Surrogate-model predictions for materials that may not exist (not calculations):

We ran ML-r2SCAN on Hf4Sc2Mo4N9 (C2/m) and found that its ΔH_f is -1.45 eV atom⁻¹.

We ran ML-r2SCAN+rVV10 with HSE06 band edges on an In (101) coating on MgCO3 (10−14) (calcite type) and found that its n-type Schottky barrier height is 2.35 eV.